Estimates, from a fitted model

Columns: ML-estimated E_g [electronvolts]; ML-estimated average volume per atom [Å³]; ML-estimated bulk modulus [GPa]; ML-estimated Debye characteristic temperature [kelvin]; ML-estimated melting point [K]
Ba2CaAg2(TeO)2, 1.92, 23.5, 52, 211, 1547
Zn₃PSe₄I₀.₉F₀.₁, 2.49, 25.5, 32, 200, 1082
LaYSe2O, 2.15, 22.8, 77, 261, 1780
CaFeTeO, 1.63, 20.8, 58, 266, 1603
Cd3As1.4P0.6, 0.18, 24.6, 58, 193, 1037
Na₂TeI₆, 1.60, 39.4, 14, 121, 689
O₇Se₃Si₂Yb₄, 2.55, 14.52, 120, 333, 1791
Hg₃Nb₂O₈, 3.28, 14.19, 78, 229, 1106
BaCu₂PbS₄, 1.49, 23.3, 51, 239, 1068
In₃Bi₄P₃Se₁₂S₆, 1.50, 25.8, 31, 182, 904
RbDyHgTe₃, 1.64, 34.9, 23, 134, 1165
B₀.₉₅Y₀.₀₅FeO₃ (No. 161), 2.55, 9.32, 180, 646, 1462
Ba₂FeSbO₆, 2.13, 13.40, 160, 453, 1943
Na2.3Li0.7MoClO4, 4.53, 16.03, 36, 325, 1002
ErSc₀.₃Y₀.₇O₃, 5.60, 13.68, 160, 469, 2375
Ni₀.₉₄Cd₀.₀₆TeO₃, 3.47, 12.78, 80, 372, 1251
NaPrTe₂S₆, 1.75, 25.2, 29, 211, 896
Bi₁.₇₅Sb₀.₂₅Te₁.₇Se₁.₃, 0.23, 31.2, 42, 168, 895
BaAg₂GeTe₄, 0.93, 31.6, 30, 146, 1042
Li0.27Ag0.73AsS2, 2.08, 21.3, 28, 208, 711
SrHf0.96Fe0.04O3, 4.37, 13.46, 170, 475, 2809
Sc₀.₁₆Al₁.₈₄Se₃, 2.93, 24.9, 41, 260, 1386
CsK5Te3, 2.66, 46.4, 14, 137, 1079
NaScGeSe₄, 1.78, 25.4, 29, 201, 1057